Approximate values from a learned model for real and hypothetical materials (not calculations):

Calculations on intermetallic YPdGa4 (Cmcm) with ML-r2SCAN yield a total solar absorptance of an opaque surface of 33.8 %.
Calculations on intermetallic Sr2Pd6Bi3 (P-62m) with ML-r2SCAN yield a total solar absorptance of an opaque surface of 44.3 %.
Calculations on the barium scandium telluride BaScTe2 (R-3m) with ML-r2SCAN+rVV10 yield a total solar absorptance of an opaque surface of 67.8 %.
With ML-r2SCAN, we obtain for Y3Cu (Immm) a total solar absorptance of an opaque surface of 42.8 %.
With ML-r2SCAN, we obtain for the lanthanum germanide La2Ge3 (P4/mbm) a total solar absorptance of an opaque surface of 44.1 %.
With ML-r2SCAN, we obtain for Mn2ZnAl (P4/mmm) a total solar absorptance of an opaque surface of 42.0 %.
Calculations on intermetallic Ti2W (I4/mmm) with ML-r2SCAN yield a total solar absorptance of an opaque surface of 40.0 %.
With ML-r2SCAN, we obtain for intermetallic Zr3Ta2Ti10W6 (P42/mmc) a total solar absorptance of an opaque surface of 37.2 %.
Calculations on BaGaZnAl2 (Imm2) with ML-r2SCAN yield a total solar absorptance of an opaque surface of 41.0 %.
Calculations on the nickel zinc silicide NiZn3Si (P213) with ML-r2SCAN yield a total solar absorptance of an opaque surface of 36.1 %.
With ML-r2SCAN, we obtain for AuGe2Ni8 (Immm) a total solar absorptance of an opaque surface of 34.5 %.
Calculations on GaGeRu4S5Ti5 (Cmc21) with ML-r2SCAN yield a total solar absorptance of an opaque surface of 47.3 %.
Calculations on intermetallic La2RhSn8 (P4/mmm) with ML-r2SCAN yield a total solar absorptance of an opaque surface of 30.5 %.
With ML-r2SCAN, we obtain for the barium aluminum germanide BaAl4Ge3 (P4/mmm) a total solar absorptance of an opaque surface of 46.4 %.
With ML-r2SCAN, we obtain for intermetallic Sn3Ni2Pd (P4/mmm) a total solar absorptance of an opaque surface of 34.8 %.
Calculations on intermetallic Ba3Y2Sr4 (P-3m1) with ML-r2SCAN yield a total solar absorptance of an opaque surface of 41.9 %.